Surrogate-model predictions

ML-predicted HSE06 predicts that a nearest-neighbor pair of interstitial Mn and Mg substituting for C in 3C-SiC (remark: shallow levels aren't counted) has a CBM-referenced depth of ε(+3/+2) of 2.15 eV.
ML-estimated HSE06 predicts that In at a site normally held by Hf paired with Ga at a site normally held by Hf at nearest-neighbour distance in HfZrO4 (Pc) (an ordered alloy) (remark: shallow levels aren't counted) has a charge transition level (-2/-4) below the conduction band minimum of 0.18 eV.
ML-HSE06 gives the C_Hf-Si_O complex in monoclinic HfO2 (remark: shallow levels aren't counted) an energy of the 0/-2 transition below the conduction band bottom of 2.18 eV.